hexagonal La(0001) contact on stannite-type Cu₂CdGeTe₄(001)
functional: ML-r²SCAN+rVV10 with HSE06 band edges
remark: this method failed a lab check
φ_Bn: 0.3 eV

face-centered cubic Pt(111) contact on trigonal CaMg₂As₂(0001)
functional: ML-r²SCAN+rVV10 with HSE06 band edges
remark: this method failed a lab check
φ_Bn: 1.0 eV